Machine-learning estimates, not calculations

* polar orthorhombic HfO2, complex of a Fe_Hf substitution and zirconium in place of one hafnium atom: surrogate HSE06 (remark: shallow levels aren't counted) -1/-2 level, VBM-referenced 3.38 eV